Estimates, from a fitted model

# ML-estimated volume per atom [Å³]
ordered Na₀.₅K₁.₅OsO₃ is 14.92
Rb₂In₁₂S₁₉ is 23.7
CeIr₀.₀₃Rh₂.₉₇B₂ is 13.28
Mn9Si8Bi2H8O32 is 11.05
YSn₃F₁₅ is 13.89
K2Ce4Br9O2 is 29.2
Na₄Rb₃B₇O₁₄ is 12.99
Nd₄Ta₅Si₄O₂₂ is 12.79